Learned estimates of DFT results for real and hypothetical materials (not calculations)

At the ML-r2SCAN+rVV10 level, RbBr$_3$ (space group Pnma) shows a hole effective mass m$_p$* of 3.9 mₑ.
According to ML-r2SCAN+rVV10, C$_{16}$H$_{20}$N$_6$Se$_8$Zn (space group I$\bar{4}$) has a hole effective mass m$_p$* of 6.2 mₑ.
According to ML-r2SCAN, Sc$_{17}$Ir$_6$SbO$_{36}$ (space group P1) has a hole effective mass m$_p$* of 7.9 mₑ.
According to ML-r2SCAN+rVV10, SrCa$_2$MnSe$_4$ (space group P2$_1$/c) has a hole effective mass m$_p$* of 2.48 mₑ.